Estimates for ideal, clean interfaces

δ-NbN (100)/cubic SrTiO<sub>3</sub> (110) junction by ML-estimated r2SCAN+rVV10 (remark: this method failed a lab check: work of separation) → work of separation per unit area 1.3 J m-2
AgMg (110) on a Ni<sub>2</sub>Si (210) substrate by ML-estimated r2SCAN+rVV10 (remark: this method has passed no lab check, and failed one on pairs that react) → interface separation energy 2.6 J m-2
Ir (001) on a NaCl (001) substrate by ML-estimated r2SCAN+rVV10 (remark: this method failed a lab check: a work of adhesion's change between two substrates) → interface separation energy 0.6 J m-2
α-Ga (111)/cubic NiAl (110) junction by ML-estimated r2SCAN+rVV10 → work of separation per unit area 2.3 J m-2
cubic TiW (111) [bcc (111)]/cubic Ge (111) junction by ML-estimated r2SCAN+rVV10 (remark: this method failed a lab check: work of separation) → work of separation per unit area 3.8 J m-2
hexagonal Hf<sub>2</sub>S (0001)/xenotime TbPO<sub>4</sub> (110) junction by ML-estimated r2SCAN+rVV10 (remark: this method failed a lab check: work of separation) → work of separation per unit area 2 J m-2
rocksaline MgMoN<sub>2</sub> (0001)/monoclinic CaGa<sub>4</sub>O<sub>7</sub> (110) junction by ML-estimated r2SCAN+rVV10 → work of separation per unit area 2.3 J m-2
β-YSF (0001)/α-GaGeTe (0001) junction by ML-estimated r2SCAN+rVV10 → work of separation per unit area 0.3 J m-2
P42/ncm AuBr(001) on R-3m Cs2O(10-14) by ML-estimated r2SCAN+rVV10 → work of separation per unit area 0.6 J m-2
tetragonal AgIn<sub>5</sub>Se<sub>8</sub> (001)/perovskite KMgH<sub>3</sub> (110) junction by ML-estimated r2SCAN+rVV10 → work of separation per unit area 0.5 J m-2
tetragonal V<sub>8</sub>N (100)/hexagonal Ru (10-10) junction by ML-estimated r2SCAN+rVV10 → work of separation per unit area 6.1 J m-2
cubic Fe (111)/bcc Na (110) junction by ML-estimated r2SCAN+rVV10 → work of separation per unit area 1.2 J m-2
α-Pt<sub>2</sub>Si (100)/tetragonal AgGaS<sub>2</sub> (101) junction by ML-estimated r2SCAN+rVV10 (remark: this method failed a lab check: work of separation) → work of separation per unit area 1.3 J m-2
Ta (110) on a CaSnO<sub>3</sub> (001) substrate by ML-estimated r2SCAN+rVV10 (remark: this method failed a lab check: a work of adhesion's change between two substrates) → interface separation energy 4.2 J m-2
Fm-3m Ag(111) on F-43m ZnSe(110) by ML-estimated r2SCAN+rVV10 (remark: this method failed a lab check: work of separation) → work of separation per unit area 0.7 J m-2
fcc Pt (111)/rhombohedral Ti<sub>5</sub>Al<sub>2</sub>C<sub>3</sub> (0001) junction by ML-estimated r2SCAN+rVV10 → work of separation per unit area 6.1 J m-2